# Learned estimates of DFT results for possibly hypothetical materials

Q: What does ML-r²SCAN give for CaTl2F8 (C2/m)?
A: The vibrational contribution to the free energy at 298 K is -3 meV atom⁻¹.

Task: estimate the ML-r²SCAN result for MnPtGe (P-62m).
Answer: vibrational contribution to the free energy at 298 K -38 meV atom⁻¹

Task: estimate the ML-r2SCAN+rVV10 result for NbOCl2 (C2).
Answer: vibrational contribution to the free energy at 298 K 7 meV atom⁻¹

Q: What does ML-r²SCAN give for SrGaSnH (P3m1)?
A: The vibrational contribution to the free energy at 298 K is 9 meV atom⁻¹.

Q: What does ML-r2SCAN+U give for CrVAsO6 (P42nm)?
A: The vibrational contribution to the free energy at 298 K is 66 meV atom⁻¹.

Q: What does ML-r²SCAN give for CsSc13Te14S (P-6m2)?
A: The vibrational contribution to the free energy at 298 K is -38 meV atom⁻¹.

Task: estimate the ML-r²SCAN result for CsCaSb3F18 (R-3).
Answer: vibrational contribution to the free energy at 298 K 8 meV atom⁻¹

Q: What does ML-r²SCAN give for V2Cu3Sb4 (P63/mmc)?
A: The vibrational contribution to the free energy at 298 K is -35 meV atom⁻¹.

Task: estimate the ML-r2SCAN+rVV10 result for Y3In3BiS8 (R-3m).
Answer: vibrational contribution to the free energy at 298 K -34 meV atom⁻¹

Q: What does ML-r2SCAN+rVV10 give for K6OBr4 (R-3c)?
A: The vibrational contribution to the free energy at 298 K is -56 meV atom⁻¹.

Q: What does ML-r²SCAN give for Sr6YFe(BO3)6 (R-3)?
A: The vibrational contribution to the free energy at 298 K is 60 meV atom⁻¹.

Q: What does ML-r2SCAN+rVV10 give for Rb2Lu2HfTe5S (C2/c)?
A: The vibrational contribution to the free energy at 298 K is -62 meV atom⁻¹.

Q: What does ML-r²SCAN give for Sr3ScIr2O8 (P-31m)?
A: The vibrational contribution to the free energy at 298 K is 25 meV atom⁻¹.

Task: estimate the ML-r²SCAN result for LiScGeO4 (P-6m2).
Answer: vibrational contribution to the free energy at 298 K 50 meV atom⁻¹

Task: estimate the ML-r²SCAN result for RbBa2BiTe (Pnma).
Answer: vibrational contribution to the free energy at 298 K -91 meV atom⁻¹

Task: estimate the ML-r²SCAN result for ZrW2N4 (P-3m1).
Answer: vibrational contribution to the free energy at 298 K 51 meV atom⁻¹

Task: estimate the ML-r2SCAN+rVV10 result for Li2Te2S (C2/m).
Answer: vibrational contribution to the free energy at 298 K -30 meV atom⁻¹

Q: What does ML-r2SCAN+rVV10 give for Cr5Te4S6I4Cl6 (P-3m1)?
A: The vibrational contribution to the free energy at 298 K is -24 meV atom⁻¹.

Q: What does ML-r²SCAN give for KLi2BS3 (Pnma)?
A: The vibrational contribution to the free energy at 298 K is 12 meV atom⁻¹.

Task: estimate the ML-r²SCAN result for Li2InGaSe4 (I-42m).
Answer: vibrational contribution to the free energy at 298 K -20 meV atom⁻¹

Task: estimate the ML-r²SCAN result for Gd6Cd3Ge6O23 (Fd-3m).
Answer: vibrational contribution to the free energy at 298 K 32 meV atom⁻¹

Q: What does ML-r²SCAN give for Sr2LaRuO6 (P21/c)?
A: The vibrational contribution to the free energy at 298 K is 17 meV atom⁻¹.

Q: What does ML-r2SCAN+rVV10 give for Mo2SeS3 (Pm)?
A: The vibrational contribution to the free energy at 298 K is 19 meV atom⁻¹.

Q: What does ML-r²SCAN give for Mg11SbRu3Pt8 (P4mm)?
A: The vibrational contribution to the free energy at 298 K is -17 meV atom⁻¹.